Approximate values: calculated results with some random noise added.

Density functional theory with approximate r²SCAN puts the energy of the highest saddle point for an impurity jump for migration of the N_O–V_O pair in HfSiO4 (No. 141, zircon-type, +1 charge state) (remark: In r2SCAN a form with the empty site further from the guest, or the host further rearranged, lies up to 0.4 eV below the lowest compact form) at about 2.1 eV.
Within approximate r²SCAN, the change in the band discontinuities ΔE_v and ΔE_c (Al0.25Ga0.75As minus GaAs) for Bi in place of As at the interface of Al0.25Ga0.75As on GaAs(001) (0.78×10¹⁴ per cm²) comes to 0.00 eV.
Here the (+/0) CTL above the VBM for B on Si's site next to interstitial Cu in alpha-quartz SiO2 (P3221) is given by approximate HSE06 as about 2.4 eV.
In the case of monolayer MoSSe (S side down) on NiTe2, the work per unit area to rigidly separate the interface from approximate r2SCAN+rVV10 is 0.2 J/m².
For migration of the Pt_Nb–V_Nb pair in Nb (No. 229, bcc), the approximate r²SCAN vacancy formation energy E_f is 2.77 eV.
For a system consisting of a pair made of a Sc substitutional on Zr and a Mg substitutional on Zr in baddeleyite (ZrO2) (remark: the host may rearrange around Mg_Zr–Sc_Zr(0)), the approximate HSE06 pairing energy (neutral defects, positive = bound) is 0.61 eV.
In approximate HSE06, the (-/2-) CTL below the CBM associated with a pair made of a F substitutional on O and an Al substitutional on Zr in hafnium zirconium oxide HfZrO4 (No. 7, alloy in an ordered configuration) is 0.37 eV.
With the approximate r²SCAN functional, the segregation energy from bulk In0.5Ga0.5As for Sc replacing Al, Ga or In at the interface of In0.5Al0.5As grown on (001) In0.5Ga0.5As (0.72 × 10¹⁴ atoms per square centimeter) works out to about 0.0 eV.
The approximate HSE06 functional places the pairing energy (neutral defects, positive = bound) for a pair made of interstitial Si and substitutional Al in diamond cubic Si (remark: Al_Si–Si_i(+1) has rearranged away from the named sites) at 2.10 eV.
The approximate HSE06 result for the pairing energy (Fermi level at the host's own trapped hole's level, positive = bound) of a pair made of a Ta substitutional on Hf and a Sc substitutional on Hf in ferroelectric orthorhombic HfO2 (remark: the host may rearrange around Sc_Hf(+1)) is -0.5 eV.
Approximate HSE06 predicts the pairing energy (neutral defects, positive = bound) for Si on Zr's site next to a vacancy of Zr in monoclinic ZrO2 (P21/c) (remark: the host may rearrange around Si_Zr–v_Zr(0); the host may rearrange around v_Zr(0); v_Zr can rearrange into a lower defect) to be about 1.0 eV.
Evaluating the pairing energy (Fermi level at the host's own trapped hole's level, positive = bound) for Sr on La's site next to Zr on La's site in hexagonal La2O3 (P-3m1) (remark: the host may rearrange around Sr_La–Zr_La(+1); the host may rearrange around Sr_La(+1)) with approximate HSE06 gives about 0.18 eV.
If you need the segregation energy at the most favorable site for C in Ag at 750 K, approximate r²SCAN gives about -0.35 eV.
